Estimates from a network trained on simulations for possibly hypothetical materials

Compound  Space group  Theory  Direct optical absorption coefficient α at λ = 589 nm [per μm]
CaH8N6O2S2  Ama2  ML-r²SCAN+rVV10 shifted to the HSE06 gap  0.0
Sr2HoAlO5 (strontium holmium aluminum oxide)  Ima2  ML-r²SCAN shifted to the HSE06 gap  0.0
InPaBr6 (indium protactinium bromide)  C2  ML-r²SCAN+rVV10 shifted to the HSE06 gap  0.0
Cs2Zn3F8 (cesium zinc fluoride)  C2/m  ML-r²SCAN shifted to the HSE06 gap  0.0
KRaGaF6  P312  ML-r²SCAN shifted to the HSE06 gap  0.0
SrMn2O3 (strontium manganese oxide)  Immm  ML-r²SCAN+U shifted to the HSE06 gap  0.0
KAgScCl5 (potassium silver scandium chloride)  C2/c  ML-r²SCAN+rVV10 shifted to the HSE06 gap  0.0
O12Sc4Si3  I-43d  ML-r²SCAN shifted to the HSE06 gap+SOC  0.0
Na2CdIrF8 (sodium cadmium iridium fluoride)  Pmm2  ML-r²SCAN shifted to the HSE06 gap  0.1
Bi2MgZrO6 (bismuth magnesium zirconium oxide)  P3_112  ML-r²SCAN shifted to the HSE06 gap  0.0
BaCu2CrSe4 (barium copper chromium selenide)  I222  ML-r²SCAN shifted to the HSE06 gap  18.6
SrAg2SnS4 (strontium silver tin sulfide)  I222  ML-r²SCAN+rVV10 shifted to the HSE06 gap  0.3
SrCdO2  Pnma  ML-r²SCAN shifted to the HSE06 gap  0.0
Cs2Li2NpO7Y  P2_1  ML-r²SCAN shifted to the HSE06 gap+SOC  0.0
K2FeTe2 (potassium iron telluride)  Ibam  ML-r²SCAN+rVV10 shifted to the HSE06 gap  0.0
KNa2LiH4 (potassium sodium lithium hydride)  Cmcm  ML-r²SCAN shifted to the HSE06 gap  0.0
AgCu4Hf2RbS7  P2_1/m  ML-r²SCAN shifted to the HSE06 gap  0.5
CoH28N6O12Sn18  P-1  ML-r²SCAN+rVV10 shifted to the HSE06 gap  0.0
GaTeBr8  P-1  ML-r²SCAN+rVV10 shifted to the HSE06 gap  0.3
C13Cl4N2O5S  I-4  ML-r²SCAN+rVV10 shifted to the HSE06 gap  0.0
In2PtF6 (indium platinum fluoride)  C2/m  ML-r²SCAN+rVV10 shifted to the HSE06 gap  0.0
Cs3In9K4S15Te2  C2/m  ML-r²SCAN shifted to the HSE06 gap  0.0
KVSiO5  C2/c  ML-r²SCAN shifted to the HSE06 gap  0.0
Ca5Sn2As6 (calcium tin arsenide)  Pbam  ML-r²SCAN shifted to the HSE06 gap  11.7
Se4TeZr  C2/m  ML-r²SCAN+rVV10 shifted to the HSE06 gap  38.4
Tl2CaF8 (thallium calcium fluoride)  C2/m  ML-r²SCAN shifted to the HSE06 gap  0.0
LiLuI4 (lithium lutetium iodide)  P4_2/mnm  ML-r²SCAN shifted to the HSE06 gap+SOC  0.0
CaMgO8Sb2Zn  P-43n  ML-r²SCAN shifted to the HSE06 gap  0.0
AsClF3K  Pbca  ML-r²SCAN+rVV10 shifted to the HSE06 gap  0.0
Br6Cs2GeSn  P1  ML-r²SCAN+rVV10 shifted to the HSE06 gap  6.5
Han blue  P4_122  ML-r²SCAN shifted to the HSE06 gap  0.0
MgO5SiV  Cc  ML-r²SCAN shifted to the HSE06 gap  0.0